Rough figures, taken from calculations and perturbed at random.

Note that the approximate r2SCAN (VASP, relaxed) impurity segregation energy from the bulk for substitutional Sn on Si site 1 (3 Ti, 2 Ge and 1 Si neighbors) in plane 1 of the amorphous Ti0.62(Si,Ge)0.38/Si0.5Ge0.5 interface (sample 3) is about -0.6 eV.
Estimated impurity segregation energy from the bulk for Si-site C at the junction of amorphous Ti0.50Si0.50 with Si (sample no. 4, layer 1, site no. 1, local environment: 1 Ti, 4 Si) (approximate HSE06+SOC): about -0.61 eV.
In approximate r2SCAN (VASP, relaxed), the impurity segregation energy from the bulk associated with Se for Si in the film (site 4, with 5 Ti and 2 Si as neighbours) at a contact of amorphous Ti0.50Si0.50 on Si, sample 10 is about -1.80 eV.
The approximate HSE06+SOC result for the impurity segregation energy from the bulk of interface sample 2 of amorphous Ti0.50(Si,Ge)0.50 on Si0.5Ge0.5 with Ge replaced by P in layer 3 (site 4, 4-fold coordinated by Si) is about -0.1 eV.
[approximate r2SCAN (VASP, unrelaxed, k points: 4)] The impurity segregation energy from the bulk for a-Ti0.50Si0.50/Si interface model 5 with B_Si in plane 5 (site 2, 4 Si in the first shell) is about -0.77 eV.
If approximate HSE06 (Ansatz, unrelaxed) is used for Ga for Ge in the film (site 3, with 4 Ti, 2 Ge and 1 Si as neighbours) at a contact of amorphous Ti0.50(Si,Ge)0.50 on Si0.5Ge0.5, sample 4, the resulting impurity segregation energy from the bulk is -0.85 eV.
Q: What is the approximate HSE06+SOC impurity segregation energy from the bulk for the arsenic dopant replacing silicon at film site 9, next to 6 Ti and 3 Si atoms, in sample 1 of an amorphous Ti0.50Si0.50 contact to silicon? A: -1.01 eV.
Using approximate r2SCAN (VASP, relaxed, force limit: 0.01, spin orbit: False), we find that the impurity segregation energy from the bulk for In for Ge in plane 1 (site 3, with 2 Ge and 2 Si as neighbours) at a contact of amorphous Ti0.50(Si,Ge)0.50 on Si0.5Ge0.5, sample 7 is -1.1 eV.
Method: approximate r2SCAN (VASP, relaxed, k points: 4); property: impurity segregation energy from the bulk; structure: a-Co0.50Si0.50/Si interface model 2 with P_Si in plane 4 (site 1, 4 Si in the first shell); value: about -0.92 eV.
The predicted impurity segregation energy from the bulk for the S_Ge defect at film site 1 of the a-Ti0.50(Si,Ge)0.50/Si0.5Ge0.5 contact (coordinated by 5 Ti and 1 Ge, wide sample 3), using approximate r2SCAN (VASP, unrelaxed), is about -3.06 eV.
